These notes report only estimates from a machine-learned model of what the named methods would give, not calculations or measurements. Some random noise has been added.

Estimated HSE puts the pair binding energy (neutral defects, isolated defects minus complex) for a Li-on-Ge substitution paired with a Sb-on-Ge substitution in zincblende Si0.5Ge0.5 (F-43m, an ordered alloy) at 1.40 eV.
Question: For an interstitial N atom held at a vacancy whose nearest neighbours include three P in diamond-cubic Ge (Fd-3m), what is the attachment energy (one extra neutral interstitial joining a neutral cluster, positive if bound) in estimated HSE? Answer: 2.4 eV.
For the complex formed by a substitutional Mo atom and the Co interstitial in germanium, the Eb for neutral defects (energy cost of separating the pair) expected from estimated HSE is about 1.7 eV.
With the estimated HSE functional, the binding energy (positive if they attract) (between neutral defects) for an Au interstitial next to an Au interstitial in zinc-blende Si$_{0.5}$Ge$_{0.5}$ (ordered alloy phase) works out to about 1.3 eV.
Our estimated HSE estimate of the binding energy for neutral pair from neutral constituents (positive means attraction) for Se on Si's site next to interstitial B in zinc-blende SiGe (F-43m, an ordered alloy) is 0.93 eV.
As for the tungsten-platinum pair (W_Si–Pt_Ge) in zinc-blende Si0.5Ge0.5 (ordered alloy), the binding energy (positive if they attract) (between neutral defects) with estimated HSE comes out at 0.68 eV.
Q: What is the estimated HSE stepwise interstitial binding energy for a vacancy with two Be on neighbouring lattice sites in elemental silicon (Si) after capturing one Hf atom in an interstitial position (remark: all defects neutral)? A: 3.7 eV.
Here the total complex binding energy (summed formation energies of the neutral constituents minus that of the neutral cluster) for the dopant-decorated vacancy MgB2V in diamond cubic silicon (Fd-3m, cubic) is given by estimated HSE as 3.5 eV.
If estimated HSE is used for a complex of a Ti substitutional and a N substitutional in Si, the resulting complex binding energy (isolated defects minus complex) for neutral pair from neutral constituents is about 2.2 eV.
In estimated HSE, the binding energy (positive if they attract) (between neutral defects) associated with interstitial Cr next to interstitial Na in diamond cubic Si (Fd-3m) is 0.8 eV.
For the Pt_Ge–Si_Ge pair in α-Ge, the binding energy Eb for neutral defects (positive means attraction) expected from estimated HSE is 0.0 eV.
System: a single Bi4V defect in diamond-cubic Ge (Fd-3m) with a single Cu interstitial attached; functional: estimated HSE; interstitial trapping energy (energy before capture minus energy after, neutral charge states throughout): 0.9 eV.
With estimated HSE, the overall binding energy for a dopant-vacancy complex of composition Te3SnV in germanium (Ge) (remark: all defects neutral) is about 6.8 eV.
